Rough figures, taken from calculations and perturbed at random

Task: estimate the approximate HSE06 result for Sc on Al's site next to Sc on Al's site in wurtzite AlN [P63mc].
Answer: (-/0) CTL above the VBM 5.53 eV